Estimates from a network trained on simulations for real and hypothetical materials (not first-principles results).

Ni2Mn2Fe2O9 (space group P-3c1), (01-13) surface by ML-r2SCAN+U => surface energy 1.5 J/m²